# Predictions of a model fitted to DFT for real and hypothetical materials (not simulated directly)

[ML-r2SCAN+rVV10] Bi4O4Br3Cl (Amm2): directionally averaged lattice thermal conductivity κl at 300 K for a monoisotopic composition (Peierls–Boltzmann equation, r2SCAN) = 2.25 W/mK
[ML-DFT (r2SCAN)] Pd6MoAl (Cmmm): unscreened plasma frequency = 3.39 eV
[ML-r2SCAN+rVV10 with HSE06 band edges] Ta2B (101) [I4/mcm]/CuBSe2 (110) [I-42d] interface (remark: this method failed a lab check): ΦBn = 1.39 eV
[ML-DFT (r2SCAN)] β-Ga2O3 (100) contacted by Sc: interface energy = -6.83 J m-2
[ML-r2SCAN+rVV10] non-crystalline In9Te87Se4 (remark: a learned potential made the glass): ΔEf = 0.02 eV atom⁻¹
[ML-r2SCAN+rVV10 with HSE06 band edges] Au (001) on top of MgTiO3 (0001): ΦBn = 3.06 eV
[ML-r2SCAN+rVV10] Mg2Sn (110) [Fm-3m] grown on GaAs (100) [F-43m] (remark: this method failed a lab check): separation work = 1.14 J m-2
[ML-r2SCAN+D3] non-crystalline Ge6Te7S87 (remark: a learned potential made the glass): formation energy E_f = 0.01 eV atom⁻¹
[ML-hybrid DFT (HSE06)] HgCaTe2 (Pna2_1), point defect Te_Ca (remark: further charges may be stable): E(1+/0) - E_VBM = 0.56 eV
[ML-r2SCAN+rVV10 with HSE06 band edges] Y(0001) on HfGeO4(001) (scheelite structure): ΦBn = 1.55 eV
[ML-r2SCAN+rVV10] ScF (Pnma): unscreened plasma frequency = 1.28 eV
[ML-DFT (r2SCAN)] NbWON (Pmm2): bulk resistivity at room temperature = 25.1 micro-ohm cm